Estimated by a model fitted to DFT

Formula, Space group, System, Method, Remark, Result
GaP, -, Na–Ba defect pair (Na_Ga–Ba_Ga), surrogate HSE06, shallow levels aren't counted, acceptor ionization energy (0/-) 0.44 eV
hexagonal BN, -, Si–C defect pair (Si_B–C_B), surrogate HSE06, shallow levels aren't counted, (2+/+) defect level above the top of the valence band 2.24 eV
corundum (Al2O3), -, Nb–Li defect pair (Nb_Al–Li_Al), ML-HSE06, -, E_b (positive = bound) for Li_Al^{0} + Nb_Al^{2+} -> (Li_Al-Nb_Al)^{2+} 0.65 eV
alpha-quartz SiO2, "P3_221, No. 154", O–C defect pair (O_i–C_i), ML-predicted HSE06, shallow levels aren't counted, acceptor ionization energy (0/-) 5.17 eV
antiferrodistortive SrTiO3, -, Zr–Ba defect pair (Zr_Sr–Ba_Sr), surrogate HSE06, shallow levels aren't counted, (+/0) defect level above the top of the valence band 3.35 eV
hexagonal La2O3, "P-3m1, No. 164", "Pd_i diffusion, doubly positive", surrogate HSE06, -, migration barrier 1.5 eV
CaF2, "Fm-3m, No. 225", Ge–B defect pair (Ge_Ca–B_Ca), ML-HSE06, -, E_b (positive = bound) for neutral pair from neutral constituents 1.72 eV
sinoite (Si2N2O), -, vacancy–Cl defect pair (V_Si–Cl_N), ML-estimated HSE06, -, E_b (positive = bound) for Fermi energy at the valence band edge 2.43 eV